Surrogate-model predictions

{"compound": "silicon", "system": "extra Co atom between lattice sites immediately neighbouring an interstitial K atom", "method": "ML-predicted HSE06", "remark": "shallow levels aren't counted", "+1/0 ionization level above the VBM [eV]": 1.06}